# Output of a DFT surrogate for possibly hypothetical materials

Within ML-r²SCAN, amorphous Si₀.₅₃Te₀.₄₇ (remark: a learned potential made the glass) is found to have a DC dielectric constant of 12.0.